Estimated by a model fitted to DFT

At the ML-predicted r2SCAN+rVV10 level, a rhombohedral B₁₃C₂(0001)/trigonal AlPO₄(0001) junction (remark: this method failed a lab check: work of separation) shows a work of separation of 2.2 J/m².
According to ML-predicted r2SCAN+rVV10, P4/mmm PdHg(111) on P21/c XeF3(11-1) (remark: this method failed a lab check: work of separation) has a work of separation of 2.1 J/m².
According to ML-predicted r2SCAN+rVV10, a hexagonal Co(0001)/L12 VIr₃(110) junction has a work of separation of 4.46 J/m².
According to ML-predicted r2SCAN+rVV10, an orthorhombic BaPd(010)/tetragonal TiH₂(101) junction has a work of separation of 0.91 J/m².
According to ML-predicted r2SCAN+rVV10, a monoclinic MoO₂(101̄)/cubic Rb₂O(111) junction (remark: this method failed a lab check: work of separation) has a work of separation of 0.77 J/m².
At the ML-predicted r2SCAN+rVV10 level, Pm-3m HfRu(100) on Fd-3m YIr2(111) shows a work of separation of 4.13 J/m².
At the ML-predicted r2SCAN+rVV10 level, the interface between Zr(0001) and rutile-structured TiO₂(110) (remark: this method failed a lab check: a work of adhesion's change between two substrates) shows a work of separation of 3.33 J/m².
According to ML-predicted r2SCAN+rVV10, a rhombohedral RbTmS₂(101̄4)/α-Mg₃Sb₂(0001) junction has a work of separation of 0.9 J/m².
At the ML-predicted r2SCAN+rVV10 level, a trigonal SiO₂(101̄0)/rhombohedral LiCoO₂(0001) junction shows a work of separation of 1.42 J/m².
At the ML-predicted r2SCAN+rVV10 level, P63/mmc Ru(0001) on Fm-3m La(110) shows a work of separation of 3.3 J/m².
According to ML-predicted r2SCAN+rVV10, a hexagonal MoC(101̄0)/hexagonal Tc(101̄0) junction has a work of separation of 5.42 J/m².
According to ML-predicted r2SCAN+rVV10, a tetragonal CuMnAs(001)/monoclinic TaSb₂(101̄) junction has a work of separation of 1.98 J/m².